Rough figures, taken from calculations and perturbed at random

HfO2 (space group Pca21), F_O-H_i associate by approximate HSE06 => pair binding energy ((F_O–H_i)^0 formed from F_O^+ + H_i^-, isolated defects minus complex) 0.34 eV
wurtzite GaN, In_Ga-P_N associate by approximate HSE06 => ε(+/2+) − E_v 0.37 eV
monoclinic ZrO2 (space group P21/c), Cl_O-O_i associate by approximate HSE06 => pair binding energy ((Cl_O–O_i)^+ formed from Cl_O^+ + O_i^0, isolated defects minus complex) 0.35 eV
HfZrO4 (space group Pc), Mg_Hf-Mg_Hf associate, long-range-ordered alloy by approximate HSE06 (remark: the host may rearrange around Mg_Hf–Mg_Hf(-2)) => pair binding energy ((Mg_Hf–Mg_Hf)^2- formed from Mg_Hf^- + Mg_Hf^-, isolated defects minus complex) 1.21 eV
Ga2O3 (space group C2/m), Cl migration by the vacancy mechanism, β-phase, on O's site, paired with a vacancy of O, charge +1 by approximate HSE06 => migration energy (E_m) parallel to [0 1 0] 3.92 eV
diamond cubic Si, Au_Si-H_i associate by approximate HSE06 => ε(0/+) − E_v -0.58 eV
α-quartz SiO2, N_O-P_Si associate by approximate HSE06 => pair binding energy (E_F at the VBM, isolated defects minus complex) -0.63 eV
4H-SiC (space group P63mc), Cl_C-F_i associate by approximate HSE06 => pair binding energy ((Cl_C–F_i)^2+ formed from Cl_C^3+ + F_i^-, isolated defects minus complex) 2.42 eV